Estimates, from a fitted model

For each compound: ML-estimated Debye temperature [K]; ML-estimated formation enthalpy [eV/at.]; ML-estimated bulk modulus [GPa]; ML-estimated thermal conductivity [W/(m K)]; ML-estimated mean atomic volume [Å³ per atom]
Pb0.86Sn0.14Te = 170, -0.36, 41.2, 1.57, 32.9
Co1 S6 V2 = 330, -0.81, 52, 6.3, 16.78
ZrGe0.748Cu0.187 = 400, -0.87, 133, 13.8, 18.36
As6 Co7 Mg4 = 350, -0.39, 107, 5.1, 14.26
ScBi3Pd3Se4 = 180, -0.61, 72, 3.39, 22.5
Gd1 H6 K1 Mn1 = 340, -0.40, 37.3, 2.37, 11.91
H4 Mo5 O23 Rb4 S2 = 250, -1.82, 24.0, 1.15, 15.03
Bi1 Se1 Zn1 = 160, -0.43, 35.5, 1.74, 27.2
Ge1 Sb12 Sn6 Te25 = 170, -0.21, 31.9, 0.65, 31.7
Pr2Fe14Co = 330, 0.00, 108, 13.2, 14.38
Ba2La = 120, -0.01, 12.7, 7.6, 53.1
LaRh2.55Si0.45B = 370, -0.83, 174, 18.2, 15.10
Ca2 Ge2 In1 = 260, -0.58, 50.0, 14.2, 24.5
Na3CdB5O10 = 420, -2.43, 48.8, 2.23, 11.45
Ho1 Mo2 N1 Si2 = 450, -0.81, 191, 14.7, 14.67
SmInSb [Pnma] = 200, -0.85, 56, 10.6, 27.3